Surrogate-model predictions

- cubic ZnS(110) with a CsCl-type VTc(111) overlayer: ML-predicted r2SCAN+rVV10 (remark: this method failed a lab check: work of separation) ideal work of separation 2.38 J/m2